The following values are all machine-learning estimates of the named functional's results, rather than calculations or measurements. Some random noise has been added.

For a film of Re(0001) on MgO(110) with 0.85 ML of boron at the interface (remark: not checked against measurements), the relaxed adhesion energy (work per area to split the interface, minimized over which surface keeps the impurity) at the ML-estimated r2SCAN meta-GGA level of theory is 2.3 J/m2.
The ML-estimated r2SCAN meta-GGA functional places the relaxed film-substrate work of separation for Mg(0001) on W-ended WC(0001) with 6.1e14 fluorine atoms per square centimetre where the two meet (remark: not checked against measurements) at 2.20 J/m2.
ML-estimated HSE06 hybrid DFT predicts the binding energy (positive if they attract) (between neutral defects) for a vacancy of Se next to Pd on Zn's site in zinc-blende ZnSe (F-43m) to be about 1.78 eV.
Based on ML-estimated HSE06 hybrid DFT, the cluster binding energy (isolated neutral vacancy and dopants minus the neutral cluster) for the As3NV cluster in diamond-cubic Ge (Fd-3m) is estimated at 6.4 eV.
For reference, the ML-estimated HSE06 hybrid DFT complex binding energy for neutral pair from neutral constituents (energy cost of separating the pair) for the (O_{i} + Re_{B}) complex in hexagonal BN is 3.15 eV.
The predicted pair binding strength (energy by which the neutral pair lies below its separate neutral constituents) for a single W vacancy and the palladium-on-W substitution on neighbouring sites in single-layer WSe2, using ML-estimated HSE06 hybrid DFT, is 0.8 eV.
